Surrogate-model predictions

According to ML-predicted HSE06, Te occupying one O site adjacent to a vacancy left by a missing Hf atom in monoclinic HfO2 (space group P21/c) has a complex binding energy for total charge -4 of 2.5 eV.